{"formula": "monoclinic ThSn₂F₈", "sg": "No. 12", "xc": "ML-r2SCAN and r2SCAN+rVV10", "optical dielectric constant": 2.99}
{"formula": "monoclinic Ag₂CdGeTe₂Se₂", "sg": "No. 5", "case": "chromium replacing germanium", "xc": "ML-r2SCAN+rVV10 with HSE06 band edges", "remark": "further charges may be stable", "(0/1−) acceptor level above the valence band [eV]": 0.66}
{"formula": "Si(111) covered by GdB₆", "xc": "ML-r2SCAN with HSE06 band edges", "remark": "this method failed a lab check; 4f levels left out", "electron injection barrier [eV]": 0.45}
{"formula": "crystalline Ti₃MoN₄/a-SiO₂ interface", "xc": "ML-DFT (r2SCAN)", "remark": "a learned potential made the glass", "work of separation W_sep without relaxation [J m⁻²]": 0.78}
{"formula": "triclinic Ba₂Pt₇O₁₈", "sg": "No. 2", "xc": "ML-DFT (r2SCAN)", "estimated electronic band gap [eV]": 0.00}
{"formula": "Ni2FeInMo2O8", "sg": "Pmma", "xc": "ML-HSE06, on the structure from r2SCAN+U", "optical dielectric constant": 5.45}
{"formula": "rhombohedral ZnLa₄P₄Se", "sg": "No. 160", "case": "zirconium replacing lanthanum", "xc": "an ML model of the study of a defect (r2SCAN+rVV10, against HSE06's band edges)", "remark": "further charges may be stable", "defect formation energy (DFE) with E_F at the center of the band gap, under defect-favoring growth conditions [eV]": 0.53}
{"formula": "La6TiIn3Co2", "sg": "P-43m", "xc": "ML-DFT (r2SCAN)", "estimated electronic band gap [eV]": 0.00}
{"formula": "triclinic LiZnSi₂O₆·H₂O", "sg": "No. 1", "xc": "ML-DFT (r2SCAN)", "optical dielectric constant": 2.48}
{"formula": "ZnCdSe (50% Zn)/In₀.₁₈₇₅Al₀.₇₅Ga₀.₀₆₂₅As₀.₈₁₂₅Sb₀.₁₈₇₅ interface on a (110) InP substrate", "xc": "ML-HSE06 with spin–orbit coupling", "remark": "this method failed a lab check", "VBO (first layer relative to the second layer) [eV]": -0.86}
{"formula": "Y3Si2Mo2As3O22", "sg": "I-4", "xc": "ML-r2SCAN+rVV10", "hole eff. mass [m0]": 11.0}
{"formula": "MgIr2 on SiGe(110)", "xc": "ML-DFT (r2SCAN)", "interface energy [J m⁻²]": -0.17}